# Surrogate-model predictions for known or invented materials

monoclinic RbBeH3 (space group P21/c) / ML-r²SCAN / hole effective mass 2.78 m_e
monoclinic Rb3Ce2USe6 (space group C2/m) / ML-r2SCAN+rVV10 / hole effective mass 23.9 m_e
orthorhombic SrMnB2O5 (space group Pbca) / ML-r2SCAN+U / hole effective mass 15.4 m_e
monoclinic Y3Lu3MgTl6Hg3S16 (space group C2/m) / ML-r2SCAN+rVV10 / hole effective mass 0.63 m_e